Surrogate-model predictions for possibly hypothetical materials:

With ML-r2SCAN meta-GGA, we obtain for Rb$_4$Te$_6$WC$_{21}$ (P$\bar{4}$m2) an intrinsic resistivity at 300 K of 21.0 μΩ-cm. With ML-r2SCAN+rVV10, we obtain for a-B$_{22}$C$_{36}$H$_{13}$Mg$_{29}$ (ρ = 3.048 g/cm³) (remark: a learned potential made the glass) a Young modulus of 307 GPa. With ML-r2SCAN meta-GGA, we obtain for HfNi$_5$Co$_6$ (Cmmm) a bare plasma frequency ω$_{pl}$ of 4.11 eV. With ML-r2SCAN+rVV10, we obtain for the (102) face of Pb$_2$CdS$_3$ (P2$_1$/m) a γ$_{surf}$ of 0.43 J/m². With ML-r2SCAN+U, we obtain for the (10$\bar{1}$) face of TlMnF$_4$·H$_2$O (C2/c) (from the bulk band edges) a valence band maximum below the vacuum level of 6.59 eV. Calculations on the tellurium vacancy (VTe) in Ag$_2$GaBiTe$_4$ (I$\bar{4}$) with ML-DD-RSH-CAM (remark: further charges may be stable) yield an ε(0/-) − E$_v$ of 0.69 eV. Calculations on ScZr$_{11}$ (P6/mmm) with ML-r2SCAN meta-GGA yield a G of 44.8 GPa. With an ML model of the study of a defect (r2SCAN, against HSE06's band edges), we obtain for gallium-site nickel (NiGa) in Ag$_2$Ga$_2$SeS$_3$ (C2) (remark: further charges may be stable) a ΔH$_f$ of the defect at E$_F$ = E$_{VBM}$ + E$_g$/2 in its most favorable growth limit of 0.68 eV. Calculations on NiTiO$_2$(OH)$_2$ (C2) with ML-r2SCAN+rVV10 yield a G of 46.6 GPa. With ML-r2SCAN+rVV10, we obtain for monolayer ZrS2 on NbN(100) a work of separation without relaxation of 1.72 J/m². Calculations on a neutral O vacancy in Y2FO5 (C2/c) (O-rich) with ML-r2SCAN meta-GGA yield an energy of formation of 0.41 eV. With ML-r2SCAN with HSE06 band edges, we obtain for interstitial hydrogen (H$_\text{i}$) in K$_3$VO$_3$S (P2$_1$/m) (growth conditions giving the lowest defect formation energy) (remark: further charges may be stable) a midgap formation energy of 1.09 eV. Calculations on β-AlIn0.25Ga0.75O3/β-Ga2O3 on β-Al0.75Ga1.25O3(−201) with an ML model of a dielectric-dependent hybrid+SOC (remark: this method failed a lab check) yield a valence band lineup (β-AlIn$_{0.25}$Ga$_{0.75}$O$_3$ measured from β-Ga$_2$O$_3$) of -0.01 eV. With ML-r2SCAN+rVV10 with HSE06 band edges, we obtain for a TiO$_2$(112) [I4$_1$/amd]/Ba$_3$W$_2$O$_9$(11$\bar{2}$3) [R$\bar{3}$c] junction a valence band lineup (TiO$_2$ measured from Ba$_3$W$_2$O$_9$) of 0.01 eV. Calculations on Rb$_5$Li$_3$V$_2$S$_7$ (P$\bar{1}$) with ML-r2SCAN+rVV10 yield a compression modulus of 26.1 GPa. Calculations on α-Ga$_2$O$_3$(0001) covered by VP with ML-r2SCAN with HSE06 band edges (remark: this method failed a lab check) yield a Φ$_{Bn}$ of 0.81 eV.